Ag<sub>2</sub>Ta [P6<sub>2</sub>22] by ML-PBEsol with spin–orbit coupling -> electron-phonon resistivity at 300 K 24.0 μΩ-cm
DyPd2B2 [C2/c] by ML-DFT (PBEsol) -> electron-phonon resistivity at 300 K 52 μΩ-cm
ZnAg<sub>3</sub>Sr<sub>3</sub> [C2/m] by ML-r2SCAN meta-GGA -> electron-phonon resistivity at 300 K 31.7 μΩ-cm
TaSi7N8 [I212121] by ML-r2SCAN meta-GGA -> electron-phonon resistivity at 300 K 49 μΩ-cm
W<sub>2</sub>RhPdTa<sub>2</sub> [R3m] by ML-DFT (PBEsol) -> electron-phonon resistivity at 300 K 38.9 μΩ-cm
Fe<sub>2</sub>ScB<sub>2</sub> [I4/mmm] by ML-PBEsol with spin–orbit coupling -> electron-phonon resistivity at 300 K 21.4 μΩ-cm
Pt<sub>8</sub>Pd<sub>9</sub>Ga<sub>12</sub>Zn<sub>11</sub>Ca<sub>12</sub> [P-3m1] by ML-r2SCAN meta-GGA -> electron-phonon resistivity at 300 K 32.5 μΩ-cm
Ca<sub>3</sub>Cu<sub>7</sub>Th<sub>2</sub> [P2/m] by ML-r2SCAN meta-GGA -> electron-phonon resistivity at 300 K 41.7 μΩ-cm
Mn<sub>3</sub>P [Pm-3n] by ML-DFT (PBEsol) -> electron-phonon resistivity at 300 K 114 μΩ-cm
Y<sub>15</sub>Bi<sub>2</sub>PPd<sub>6</sub> [F-43m] by ML-r2SCAN meta-GGA -> electron-phonon resistivity at 300 K 284 μΩ-cm
Cr<sub>2</sub>MnSc<sub>15</sub>N<sub>24</sub> [C222<sub>1</sub>] by ML-r2SCAN meta-GGA -> electron-phonon resistivity at 300 K 94 μΩ-cm
Ir<sub>16</sub>NiFe<sub>7</sub>Al<sub>8</sub> [P4/mnc] by ML-DFT (PBEsol) -> electron-phonon resistivity at 300 K 20.9 μΩ-cm